Estimated by a model fitted to DFT

wurtzite AlN (space group P6₃mc, hexagonal), complex of an As dopant on a N site and an As dopant on a N site (As_N–As_N) by surrogate HSE (remark: shallow levels aren't counted) => ε(2+/+) − Ev 1.8 eV
zinc-blende Si₀.₅Ge₀.₅, complex of a Ga dopant on a Si site and a vanadium dopant on a Si site, chemically ordered alloy by ML-predicted HSE (remark: shallow levels aren't counted) => ε(-/2-) − Ev 0.96 eV
4H-SiC (space group P6₃mc, hexagonal), complex of a Cl dopant on a C site and the vanadium interstitial by ML-predicted HSE => E_bind (positive means attraction) for Cl_C[3+] + vanadiumᵢ[+] ⇌ (Cl_C–vanadiumᵢ)[4+] -1.01 eV
α-quartz SiO₂ (space group P3₂21, trigonal), complex of an O interstitial and a Si interstitial (Oᵢ–Siᵢ) by estimated HSE => E_bind (positive means attraction) for n-type limit, EF = Ec 0.04 eV
monoclinic HfO2 (space group P21/c), As on Hf's site next to Be on Hf's site by ML-HSE => E_bind (positive means attraction) for As_Hf[+] + Be_Hf[0] ⇌ (As_Hf–Be_Hf)[+] 0.85 eV
Si (space group Fd-3m), Cl migration by the interstitial mechanism, diamond-cubic, charge -1 by ML-predicted r²SCAN => migration barrier 1.1 eV
alpha-Al₂O₃ (space group R3̄c, rhombohedral), complex of a F dopant on an O site and the Co interstitial (F_O–Coᵢ) by ML-estimated HSE (remark: shallow levels aren't counted) => ε(-/2-) − Ev 7.47 eV
monoclinic ZrO₂ (space group P2₁/c, monoclinic), complex of an In dopant on a Zr site and the C interstitial (In_Zr–Cᵢ) by estimated HSE (remark: shallow levels aren't counted) => ε(3+/0) − Ev 3.04 eV
wurtzite GaN (space group P63mc), Zn on Ga's site next to interstitial Co by ML-predicted HSE => E_bind (positive means attraction) for Zn_Ga[-] + Coᵢ[2+] ⇌ (Zn_Ga–Coᵢ)[+] 1.41 eV
cubic diamond (C), complex of a substitutional N impurity and the vanadium interstitial by ML-estimated HSE => E_bind (positive means attraction) for N_C[-] + vanadiumᵢ[0] ⇌ (N_C–vanadiumᵢ)[-] 3.45 eV
beta-Ga₂O₃, complex of a Ta dopant on a Ga site and the Co interstitial (Ta_Ga–Coᵢ) by surrogate HSE => E_bind (positive means attraction) for Ta_Ga[0] + Coᵢ[+] ⇌ (Ta_Ga–Coᵢ)[+] 0.18 eV